Machine-learning estimates, not calculations

surrogate HSE06 predicts that Li on Hf's site next to interstitial Co in ferroelectric orthorhombic HfO2 has a stabilization energy of the pair in Li_Hf(-3) + Co_i(+2) → Li_Hf–Co_i(-1) of 2.43 eV.